Calculated results with some random noise added

monoclinic ZrO2, extra, interstitial O atom beside Ta replacing a Zr atom by approximate HSE06 (remark: Ta_Zr–O_i(+1) is lower with its parts further apart) => transition level above valence band (+1/-1) 2.28 eV